Estimates, from a fitted model

compound | ML-estimated in-plane lattice constant [Angstrom]
Ni2 O6 Ta1 Yb1 (R3, no. 146): 5.335
P6/mmm GdSi2: 4.051
As2 Ca1 Na1 (P4/nmm, no. 129): 4.842
P4/mbm Hf2CrMn5B2: 8.23
Zr₅Sn₃Se₀.₉₈O₀.₀₂ (P6₃/mcm, no. 193): 8.68
As3 Li1 O12 Zr2 (R3̄c, no. 167): 8.80
Ti₃Al₀.₆Mn₀.₄C (Pm3̄m, no. 221): 6.64
Cl6 Mn1 Sn1 (R3̄, no. 148): 6.86
Al1 Au1 Mn1 (P6₃/mmc, no. 194): 4.765
P63/mmc Nd3Ga: 5.281
I4/mcm Ca(BaN)2: 5.347
As1 Ni1 Sm1 (P6₃mc, no. 186): 4.107
Co1 Fe1 La2 Se6 (R3̄c, no. 167): 8.20
Cl₀.₉₇Sc₀.₀₃Ga₃ (I4/mmm, no. 139): 7.74
P4/nmm CeAg0.95Na0.05Sb2: 4.402
Pm-3n Pr0.5Nd0.5Pd3S4: 7.14